Estimates for ideal, clean interfaces

1. film of YbHg(100) on VB2(10-12): ML-estimated r2SCAN+rVV10 work of separation 2.7 J/m²
2. film of HfH2(112) on Co2MnSi(111): ML-estimated r2SCAN+rVV10 work of separation 3.5 J/m²
3. film of CdP2(010) on RhF3(01-12): ML-estimated r2SCAN+rVV10 work of separation 1.3 J/m²
4. film of Po(100) on Ti3B4(001): ML-estimated r2SCAN+rVV10 work of separation 2.3 J/m²
5. film of ScSe(100) on AlB2(10-12): ML-estimated r2SCAN+rVV10 work of separation 2 J/m²
6. Cu(001)/SrF2(111) (fluorite structure) stack: ML-estimated r2SCAN+rVV10 (remark: this method failed a lab check: a work of adhesion's change between two substrates) work of separation 0.5 J/m²
7. film of VH2(111) on LuIr2(110): ML-estimated r2SCAN+rVV10 work of separation 3.4 J/m²
8. film of Ti2GaC(0001) on Pd7Se2(100): ML-estimated r2SCAN+rVV10 work of separation 4.4 J/m²
9. film of Y2BiO2(101) on Ir3Si(001): ML-estimated r2SCAN+rVV10 work of separation 2.3 J/m²
10. R-3m Sb(01-15) on I4/mcm Pt3Ge(211): ML-estimated r2SCAN+rVV10 work of separation 1.8 J/m²
11. film of ZrIr3(100) on cubic TaN(100): ML-estimated r2SCAN+rVV10 work of separation 4.5 J/m²
12. Na(110)/Na2O(110) (antifluorite structure) stack: ML-estimated r2SCAN+rVV10 (remark: this method failed a lab check: a work of adhesion's change between two substrates) work of separation 0.6 J/m²
13. film of RuO2(101) on Re(10-10): ML-estimated r2SCAN+rVV10 work of separation 3.9 J/m²
14. film of TaSi2(10-11) on Dy(0001): ML-estimated r2SCAN+rVV10 work of separation 3.2 J/m²
15. film of YZn(110) on ThN(100): ML-estimated r2SCAN+rVV10 work of separation 1.7 J/m²
16. film of HoHg(100) on SrCaGe(001): ML-estimated r2SCAN+rVV10 (remark: this method failed a lab check: work of separation) work of separation 1.6 J/m²
17. film of ScB2(10-11) on Ti5Si3(10-10): ML-estimated r2SCAN+rVV10 work of separation 3.7 J/m²
18. film of TiGe2(010) on Ca3VN3(010): ML-estimated r2SCAN+rVV10 (remark: this method failed a lab check: work of separation) work of separation 1.2 J/m²
19. film of Mo3Ge(110) on Nb5Ge3(110): ML-estimated r2SCAN+rVV10 work of separation 4.9 J/m²
20. film of KPrO2(0001) on SrMg2N2(0001): ML-estimated r2SCAN+rVV10 work of separation 0.5 J/m²
21. film of MgSiAs2(101) on NaBr(110): ML-estimated r2SCAN+rVV10 work of separation 0.4 J/m²
22. film of MgB2(10-11) on SrAgP(10-12): ML-estimated r2SCAN+rVV10 (remark: this method failed a lab check: work of separation) work of separation 1.4 J/m²
23. I4/mmm TiH2(112) on P-62m Pd2Ge(11-21): ML-estimated r2SCAN+rVV10 work of separation 2.3 J/m²
24. film of TiGe2(010) on Cu6Sn5(110): ML-estimated r2SCAN+rVV10 work of separation 1.8 J/m²
25. film of NbB(010) on Hg3S2Cl2(100): ML-estimated r2SCAN+rVV10 (remark: this method failed a lab check: work of separation) work of separation 3.2 J/m²
26. Cd(0001)/Si-terminated Ti3SiC2(0001) (312 MAX structure) stack: ML-estimated r2SCAN+rVV10 (remark: this method has passed no lab check, and failed one on pairs that react) work of separation 1.5 J/m²
27. film of SrTiO3(110) on CoAl2O4(100): ML-estimated r2SCAN+rVV10 work of separation 2.5 J/m²
28. film of Fe(110) on CdTe(110): ML-estimated r2SCAN+rVV10 (remark: this method failed a lab check: work of separation) work of separation 1.5 J/m²
29. film of ZrSi(010) on YB2(11-20): ML-estimated r2SCAN+rVV10 work of separation 2.5 J/m²
30. film of NbSe3(001) on Al(100): ML-estimated r2SCAN+rVV10 work of separation 0.9 J/m²
31. film of ZrGe2(001) on SrPd2(110): ML-estimated r2SCAN+rVV10 work of separation 2.5 J/m²
32. film of Nb3B2(100) on CaTi2O4(010): ML-estimated r2SCAN+rVV10 work of separation 3.2 J/m²